Machine-learning estimates, not calculations

When migration of interstitial S in CaF2 (Fm-3m) (fluorite-type, charge +2) is calculated with ML-predicted r2SCAN, the migration barrier is 1.3 eV.
When the In_C-V_C pair, q = -1 in 3C-SiC is calculated with ML-predicted r2SCAN, the migration barrier is 5.67 eV.
We ran ML-r²SCAN on interstitial vanadium diffusion in O2 Zr1 (No. 14) (monoclinic, q=+5) and found that its migration barrier is 2 eV.
When vacancy-assisted I on O sites (with V_O) in the -1 charge state in hexagonal La2O3 is calculated with ML-predicted r2SCAN, the hopping barrier for long-range diffusion is 3.08 eV.